Estimates, from a fitted model

Columns: ML-estimated melting point [K]; ML-estimated Debye temperature θ_D [kelvins]
NaSeCP = 615, 180
CeSn = 1753, 210
Ga<sub>17</sub>Al<sub>12</sub> = 481, 320
Gd<sub>2</sub>Pd<sub>2</sub>S<sub>7</sub> = 1444, 270
Zr<sub>0.92</sub>Sb<sub>0.08</sub>Br<sub>2.87</sub> = 862, 150
BrF (bromine monofluoride) = 250, 140
K<sub>0.56</sub>Cs<sub>0.44</sub>Cl = 936, 180
Cmcm Br3CaK = 899, 170
Er<sub>26</sub>Re<sub>8</sub>In<sub>9</sub> = 1588, 210
Na<sub>5</sub>Sn<sub>2</sub> = 837, 220
AlCu<sub>2</sub> = 1187, 380
Al<sub>0.7</sub>Ti<sub>0.3</sub> = 1714, 630
BrB<sub>2</sub> = 1076, 330
Bi<sub>2</sub>I<sub>3</sub>S<sub>2</sub> = 713, 130
BaAlAsO<sub>5</sub> = 1642, 390
Al<sub>2</sub>Pb = 635, 210